Rough figures, taken from calculations and perturbed at random

Q: What does approximate HSE06 hybrid DFT give for the complex formed by a scandium atom occupying a hafnium lattice site and a fluorine interstitial in monoclinic HfO2 (remark: the host may rearrange around Sc_Hf–F_i(-1); Sc_Hf–F_i can rearrange into a lower defect)?
A: The (2-/1-) CTL above the VBM is 1.82 eV.

Q: What does approximate r2SCAN meta-GGA give for migration of the boron interstitial in 4H-SiC (q = +3)?
A: The E_mig within the (0 0 1) plane is 1.38 eV.